Output of a DFT surrogate for known or invented materials.

We ran ML-r²SCAN on TiPt3 on 6H-SiC(0001) and found that its interface energy is 0.95 J/m².
We ran ML-r²SCAN on the O-terminated diamond (001)–Ru₂B₃ interface and found that its interface energy is -1.78 J/m².
We ran ML-r²SCAN on the CdZnTe₂ (001)–Mg₂Cu interface and found that its interface energy is -0.09 J/m².
When the aluminum nitride (0001)–Pd₂Ge interface is calculated with ML-r²SCAN, the interface energy is 2.29 J/m².
We ran ML-r²SCAN on the germanium (110)–RhGa interface and found that its interface energy is 0.75 J/m².
When the germanium (111)–TaPd₂ interface is calculated with ML-r²SCAN, the interface energy is 0.31 J/m².
We ran ML-r²SCAN on MgPd on AlAs(001) and found that its interface energy is 0.71 J/m².
We ran ML-r²SCAN on the In₂AsP (001)–ytterbium interface and found that its interface energy is -2.94 J/m².
We ran ML-r²SCAN on the silicon (001)–BaGe₆ interface, with interfacial Se and found that its interface energy is -0.12 J/m².
When the aluminum nitride (0001)–Nb₅Sb₄ interface is calculated with ML-r²SCAN, the interface energy is 2.20 J/m².
We ran ML-r²SCAN on the β-Ga₂O₃ (001)–ScNi₂ interface and found that its interface energy is -2.00 J/m².
When the 3C-SiC (001)–lithium interface is calculated with ML-r²SCAN, the interface energy is 1.20 J/m².
We ran ML-r²SCAN on NiGa on Cd2SeTe(110) and found that its interface energy is 0.96 J/m².
When the InAlAs₂ (001)–ScNi interface is calculated with ML-r²SCAN, the interface energy is -0.42 J/m².
We ran ML-r²SCAN on RuZn3 on AlN(000-1) and found that its interface energy is 1.84 J/m².
We ran ML-r²SCAN on the InGaAs₂ (110)–AuCu interface and found that its interface energy is 0.67 J/m².
When the silicon (111)–Nb₂Se interface, with interfacial Au is calculated with ML-r²SCAN, the interface energy is 0.37 J/m².
When the silicon (111)–chromium interface, with interfacial Te is calculated with ML-r²SCAN, the interface energy is 1.03 J/m².
When the Cd₂SeTe (001)–TiRh₃ interface is calculated with ML-r²SCAN, the interface energy is 0.65 J/m².
When Ti5Sn3 on AlAs(001) is calculated with ML-r²SCAN, the interface energy is 0.34 J/m².
When the silicon (001)–Ti₂In₅ interface is calculated with ML-r²SCAN, the interface energy is 0.91 J/m².
When Nb2AlC on ZnS(001) is calculated with ML-r²SCAN, the interface energy is -0.03 J/m².
When the O-terminated diamond (001)–pentatitanium trisilicide interface is calculated with ML-r²SCAN, the interface energy is -4.62 J/m².
We ran ML-r²SCAN on the cadmium selenide (0001)–NbPt₂ interface and found that its interface energy is 1.21 J/m².